Estimates, from a fitted model

For each compound: ML-estimated band gap [eV]; ML-estimated Hill shear modulus [GPa]; ML-estimated polycrystalline Young's modulus [GPa]; ML-estimated formation enthalpy [eV/atom]; ML-estimated melting point [K]
TlNdO2 = 2.63 31.5 82 -2.49 1580
N4H2SSe = 3.22 7.0 18.1 0.36 346
NiP2O6 = 5.00 51 126 -2.20 1331
Sn0.96Mn0.04O2 = 3.69 101 260 -1.98 2062
LiBaAs = 1.31 26.8 62 -1.11 1450
Al0.31In0.69As = 1.10 32.3 80 -0.38 1279
ordered Br1.5I0.5CrSe = 1.08 12.6 32.2 -0.72 838
Rb2Gd2Mg2Sb2Se11 = 1.60 14.9 37.2 -1.20 1069